Estimates, from a fitted model

Columns: ML-estimated refractive index n; ML-estimated band gap [eV]
K2Si0.1Sn0.9Cl6 (Fm-3m, cubic): 1.66, 4.13
Li2Ba2Se3O12: 1.66, 4.91
Rb4Ir2OI10: 2.27, 1.04
Sr8Dy6Ru2W3O30: 2.12, 1.77
CsCo0.9Fe0.1F3: 1.53, 3.98
EuCoO3: 2.83, 1.28
Rb3MnCl5: 1.57, 5.36
BaSr2AlS4F: 2.07, 3.99
BiPdSO6: 2.15, 2.07
MnNbAsO5: 2.11, 2.33
Cu7Ge3O12F2: 1.99, 2.71
Cs2Ti0.34Sn0.66I6: 2.17, 1.04
CsBi(TeO4)2: 2.07, 2.60
Nb9VO25: 2.30, 3.16
Ba4Ni(ClO6)2: 1.77, 3.53
CdHfO3 (cadmium hafnate): 2.08, 4.22
P2H8Co0.95Pd0.05Cl4 (P4/mmm, tetragonal): 1.74, 3.17
BaAl2Mn3O7: 1.84, 3.56
MgH8Cl4N2: 1.59, 6.50
Rb3CuPGeO7: 1.63, 3.08
Sr7H12Br2: 1.92, 4.01
SrH2SeS5: 2.20, 2.68
Cmc21 K5GeF9: 1.35, 8.30
K4SnSe4: 1.99, 2.27
BaLu2O4 (Pnma, orthorhombic): 1.99, 5.03
TmH2BrO2: 1.87, 5.38
LiAuO2: 2.36, 1.91
AlTeO4F: 1.72, 4.39
Cs9Tl5GeF24: 1.52, 3.88
Ba2ZrGeS6 (Fm-3m, cubic): 2.65, 1.82
Al2GeO5: 1.71, 7.10
KH2S4As: 1.98, 3.01